Surrogate-model predictions

formula & symmetry & system & theory & complex binding energy (positive = bound) for neutral pair from neutral constituents [eV] \\
\hline
4H-carborundum & P6_3mc & C_{Si}–Li_{i} complex & ML-HSE06 & 0.66 \\